A fitted model's guesses for materials that may not exist (not simulated directly)

We ran ML-r²SCAN on La2Mg5Ga3 (space group Ibam) and found that its predicted Eg is 0.00 eV.
We ran ML-HSE06 on BaPdSe2(010) surface (space group Cmcm) (from the bulk band edges) and found that its ionization potential is 4.17 eV.
When the Ru(10-11)/BiOBr monolayer junction is calculated with ML-r2SCAN+rVV10 with HSE06 band edges (remark: this method failed a lab check), the n-SBH is -0.49 eV.
When LuO2 (space group C2/c) is calculated with ML-r²SCAN, the static dielectric constant is 11.5.
When Hf21V4Cr3Mo14Pt7 (space group P4/mmm) is calculated with ML-r²SCAN, the B0 is 176 GPa.
We ran ML-r²SCAN on a-Al2O3 with a Si3Al metal gate (remark: a learned potential made the glass) and found that its rigid work of separation is 1.93 J m-2.
When amorphous Mg54Si25Ti11Ta10 oxide is calculated with ML-HSE06 (remark: a learned potential made the glass), the predicted Eg (with band tails) is 4.72 eV.
We ran ML-r2SCAN+rVV10 with HSE06 band edges on the point defect Ir_{Al} in Cu2InAlTe4 (space group I-4) (remark: further charges may be stable) and found that its (0/-) charge transition level above the VBM is 0.76 eV.